C$_6$Ti$_2$O$_7$ (space group C2/m, no. 12), for T = 300 K | ML-DFT (r2SCAN) | isotopically pure κ$_{ph}$ 4.9 W/mK